Rough figures, taken from calculations and perturbed at random.

Approximate HSE06 predicts the energy of the highest saddle point for an impurity jump for vacancy-mediated S diffusion on the O sublattice in wurtzite BeO (P63mc, No. 186, charge state 0) (remark: At the highest saddle the closed shell isn't the lowest electronic state) to be about 4.79 eV.
If approximate HSE06 is used for vacancy-mediated Si diffusion on the Ti sublattice in rutile TiO2 (P42/mnm, No. 136, charge state -4), the resulting energy of the highest saddle point for an impurity jump is 1.39 eV.
For the energy of the highest saddle point for an impurity jump for vacancy-mediated Sn diffusion on the Al sublattice in wurtzite AlN (P63mc, No. 186, charge state -2), the approximate HSE06 value is 1.48 eV.
With the approximate HSE06 functional, the energy of the highest saddle point for an impurity jump for vacancy-mediated Sc diffusion on the Ti sublattice in rutile TiO2 (P42/mnm, No. 136, charge state -5) (remark: The guest and the vacancy have formal charges of one sign, so they may repel, and be kept together only by the definition) works out to about 1.7 eV.
Note that the approximate r2SCAN energy of the highest saddle point for an impurity jump for Mo migration by the vacancy mechanism in Rh (Fm-3m, fcc, on Rh's site, paired with a vacancy of Rh) is 1.8 eV.
